K-terminated KMgF3(001)/Cd(0001) interface
functional: ML-r2SCAN+rVV10 with HSE06 band edges
n-SBH: 4.8 eV

CaWO4(001)/Al(001) interface
functional: ML-r2SCAN+rVV10 with HSE06 band edges
n-SBH: 0.8 eV

ZnO(10−10)/Os(0001) interface
functional: ML-r2SCAN+rVV10 with HSE06 band edges
n-SBH: 0.3 eV

AlF3(11−20)/Ba(110) interface
functional: ML-r2SCAN+rVV10 with HSE06 band edges
n-SBH: 1.7 eV